ML estimates for real and hypothetical materials (not first-principles results):

Crystal	Space group	System	Theory	Remark	(+/0) defect level above the top of the valence band [eV]
As3 Be2 Ge2 P1	C2	S(P)	ML-r2SCAN with HSE06 band edges	further charges may be stable	0.97
Na2MnTe2	Ibam	Cl on Te's site	ML-HSE	further charges may be stable	1.93
Mg1 S1	F4̄3m	Liᵢ	ML-r2SCAN with HSE06 band edges	further charges may be stable	4.40
Bi2 Hf1 O7 Sn1	P3̄m1	Ni(Sn)	ML-DD-RSH-CAM	further charges may be stable	0.25
Hf1 O4 Si1	I4₁/a	Oᵢ	ML-r2SCAN with HSE06 band edges	further charges may be stable	1.06
O4 Sc1 V1	I4₁/amd	Mo(V)	ML-HSE	further charges may be stable	3.74
In1 O4 Sb1	P2₁/c	N(O)	ML-r2SCAN with HSE06 band edges	further charges may be stable	0.42
GeO	Pca21	Sb on Ge's site	ML-r2SCAN+rVV10 with HSE06 band edges	further charges may be stable	1.66